Values estimated by a neural network (not calculations):

I41/amd WB(001) on C2/c Ba2ZnO3(001) | ML-r2SCAN+rVV10 (remark: this method failed a lab check) | ideal work of separation (W_sep): 1.34 J m⁻²
a-Si0.56Sr0.31Ti0.13O0.991N0.466 | ML-HSE06 (remark: a learned potential made the glass) | estimated band gap including tail states: 3.43 eV
Rb2Au2ZrTe4 in C222 | ML-r2SCAN+rVV10 | isotopically pure average lattice thermal conductivity at room temperature (r2SCAN, BTE): 0.45 W/m·K
Re(0001) on ZnF2(110) (rutile structure) | ML-r2SCAN+rVV10 with HSE06 band edges | electron barrier height: 1.77 eV
Ni3ZnO4 in C2/c | ML-HSE06 | ε_inf: 4.84
BeScAlTiO6 in Pna21 | ML-r2SCAN | isotopically pure average lattice thermal conductivity at room temperature (r2SCAN, BTE): 7.6 W/m·K
Mg3Rh2Ag in Cmmm | ML-r2SCAN | estimated Eg: 0.00 eV
Li5ScS4 in Pmmn | ML-r2SCAN | estimated Eg: 3.56 eV
TiSn3 in Pm-3m, (221) slab | ML-RPBE | DFT (RPBE) adsorption energy for C*: 3.03 eV
KBaScMoO6 in F-43m | ML-r2SCAN | εs: 57.3
HfPdPt2 in P42/mnm, neutral Pd vacancy, Pd-rich | ML-r2SCAN | defect formation energy: 2.05 eV
lithium in copper at 500 K | ML-r2SCAN | GB segregation free energy: -0.25 eV
Mg3Hg2S5 in I-4m2 | ML-r2SCAN | ε_inf: 5.29
titanium(III) oxychloride in Pmmn, (001) slab, from the bulk band edges | ML-r2SCAN+U+rVV10 | ionization potential (IP): 6.13 eV
P-3m1 SnS2(0001) on R-3m SrUO4(01-12) | ML-r2SCAN+rVV10 (remark: this method failed a lab check) | ideal work of separation (W_sep): 0.35 J m⁻²
AuMg2AlS4 in I-42m, migration of the gold interstitial, ion charge: 1, path: the easiest | ML-r2SCAN on a learned potential's paths | diffusion barrier: 0.20 eV
Ca2PtSb in P21/m | ML-r2SCAN+rVV10 | Drude plasma energy ħΩ_p: 2.72 eV
Ba2BiAlSe5 in Pnma, interstitial Ba, in the growth that favours it most | ML-r2SCAN+rVV10 with HSE06 band edges (remark: further charges may be stable) | formation energy (EF = Eg/2): 3.32 eV
AgHg2AlTe4 in I-42m | ML-HSE06 | estimated Eg: 0.94 eV
strontium sulfite in Pnma | ML-r2SCAN (remark: without LO-TO splitting) | maximum zone-center phonon frequency (no LO-TO splitting): 1008 cm^-1
amorphous Y62Hf38 oxide | ML-r2SCAN with HSE06's shift (remark: a learned potential made the glass; this method failed a lab check) | estimated Tauc-plot optical bandgap: 5.45 eV
Zn4CdSe5 in I-4m2, (100) slab | ML-r2SCAN | surface formation energy: 0.41 J m⁻²
Pt2Rh2Hg in Pmm2 | ML-r2SCAN, quasi-harmonic to first order | mean linear thermal expansion coefficient at room temperature from r2SCAN: 11.2 ppm/°C
CoIr3 in Pmmn, (001) slab | ML-RPBE | DFT (RPBE) adsorption energy for H*: -0.41 eV
Al4Si8Pd11Au6 in R3 | ML-r2SCAN | elastic shear modulus: 44.4 GPa
Ta2PtAl3 in P63/mmc | ML-r2SCAN | enthalpy of formation: -0.70 eV per atom
As4P4Pd3Ru in Fmm2 | ML-r2SCAN | intrinsic resistivity at 300 K: 48 uOhm cm
FeRu4Au2Si in P4/mmm | ML-HSE06 | estimated Eg: 0.00 eV
a-Ge13Si10As19Te58 (at.%) | ML-r2SCAN+rVV10 (remark: a learned potential made the glass) | density ρ: 5.03 g/cm3
Im-3m Mo(110)/C2/m MgV2O6(10-1) | ML-r2SCAN+rVV10 with HSE06 band edges (remark: this method failed a lab check) | electron barrier height: 0.54 eV
largely disordered Pt3La gate electrode on a-ZrO2 | ML-r2SCAN (remark: a learned potential made the glass; this method failed a lab check) | eWF: 4.17 eV
CaNbF6 in C2 | ML-r2SCAN | effective mass of a hole (m*h): 26.2 m_0